Properties predicted by machine learning (not first-principles results):

With ML-r2SCAN+rVV10 with HSE06 band edges, we obtain for BaO-terminated BaZrO3(001) (cubic perovskite type) with a Ga(010) overlayer a Schottky barrier height for electrons of 1.22 eV.

Calculations on CaF2(110) (fluorite type) with a Sb(0001) overlayer with ML-r2SCAN+rVV10 with HSE06 band edges yield a Schottky barrier height for electrons of 5.30 eV.